A fitted model's guesses

formula	symmetry	system	functional	activation energy for migration [eV]
W5Ir6Pt	Immm	W interstitial migration, path: the easiest	ML-r²SCAN on a learned potential's paths	1.1
Sr2Ac2O7	Imma	Sr interstitial migration, ion charge: 2, path: the easiest	ML-r²SCAN on a learned potential's paths	0.7
Ta2N3	P21/m	Ta migration by the interstitial mechanism, path: the easiest	ML-r²SCAN on a learned potential's paths	2.0
LaSc5Zn4	P4/mmm	migration of the Zn vacancy, path: the easiest	ML-r²SCAN on a learned potential's paths	1.1
ScCo4Pd	F-43m	Sc interstitial migration, path: the easiest	ML-r²SCAN on a learned potential's paths	0.8
body-centered cubic molybdenum	-	Mo interstitial migration, path: the easiest	ML-r²SCAN on a learned potential's paths	0.1
Ca2Ta2WO10	I4/m	migration of the Ca vacancy, ion charge: 2, path: the easiest	ML-HSE06 on a learned potential's paths	1.9
tantalum monoboride (TaB)	Pmc21	migration of the B vacancy, path: the easiest	ML-r²SCAN on a learned potential's paths	1.7
BaV2O4	P21/c	migration of the Ba vacancy, ion charge: 2, path: the easiest	ML-r²SCAN+U on a learned potential's paths	1.4
SrO3	P-421m	migration of the Sr vacancy, ion charge: 2, path: the easiest	ML-HSE06 on a learned potential's paths	1.2
AgZnInSe3	Cm	migration of the Ag vacancy, ion charge: 1, path: the easiest	ML-r²SCAN+rVV10 on a learned potential's paths	0.7
GaIr3	P63/mmc	migration of the Ir vacancy, path: the easiest	ML-r²SCAN on a learned potential's paths	1.9
Se5Ge3	P63/mcm	migration of the Se vacancy, path: the easiest	ML-r²SCAN on a learned potential's paths	0.9
ErPO4	I41/amd	P migration by the vacancy mechanism, charge: 1, path: the easiest	ML-HSE06 on a learned potential's paths	2.3
Na2MnTeO6	P-31c	migration of the Na vacancy, ion charge: 2, path: the easiest	ML-r²SCAN on a learned potential's paths	0.9
BiAsSe3	C2/m	migration of the Bi vacancy, ion charge: 1, path: the easiest	ML-HSE06 on a learned potential's paths	1.0